Surrogate-model predictions (not calculations).

According to ML-r²SCAN, HoTaF8 (space group Cccm) has an effective mass of electrons of 6.9 m0.